Machine-learning estimates, not calculations

With estimated HSE06, we obtain for a nearest-neighbor pair of a V_O vacancy and Sr in place of one Si atom in zircon-type HfSiO4 a complex binding energy, Sr_Si(0) + v_O(+2) → Sr_Si–v_O(+2) of 3.25 eV. With ML-estimated HSE06, we obtain for Mg on Ge's site next to Si on O's site in quartz-type GeO2 an energy gain upon Mg_Ge(0) + Si_O(+2) → Mg_Ge–Si_O(+2) of 6.17 eV. With ML-r2SCAN meta-GGA, we obtain for vanadium migration by the interstitial mechanism in HfO2 in Pca21 (polar orthorhombic, charge +3) a migration barrier of 2.47 eV. Calculations on Pd on interstitial sites in the 0 charge state in Sc2O3 in Ia-3 (bixbyite) with ML-predicted r2SCAN yield a migration energy of 0.99 eV. With ML-estimated HSE06 hybrid DFT, we obtain for interstitial Fe next to interstitial vanadium (V, which isn't a vacancy) in diamond cubic Si in Fd-3m (remark: shallow levels aren't counted) a (+1/0) charge transition level above the VBM of 0.89 eV. Calculations on La on Si's site next to Y on Si's site in β-Si3N4 with estimated HSE06 (remark: shallow levels aren't counted) yield a transition level above valence band (-1/-2) of 2.04 eV. Calculations on the nearest-neighbour pair of the N interstitial and substitutional Al on the Ge site in SiGe, ordered as zinc blende (the real alloy is random) with estimated HSE06 (remark: shallow levels aren't counted) yield a -1/-2 thermodynamic level (from VBM) of 1.04 eV. With ML-estimated r2SCAN, we obtain for Ni_Ge–V_Ge pair in charge state -2 in Ge (diamond-cubic) a migration energy of 1.13 eV.